compound & functional & remark & valence band offset of the first layer with respect to the second layer [eV] \\
\hline
Sr0.5Ca0.5TiO3/Ba0.5Pb0.5HfO3 on PrScO3(001) & an ML model of a dielectric-dependent hybrid + SOC & this method failed a lab check & -0.28 \\